Compound & Theory & Remark & Result \\
\hline
SnS2 monolayer contacted by Cu(100) & ML-r2SCAN+rVV10 with HSE06 band edges & this method failed a lab check & electron Schottky barrier 0.47 eV \\
amorphous Si68Y32 oxide & ML-HSE06 & a learned potential made the glass & estimated gap with tail states 5.83 eV \\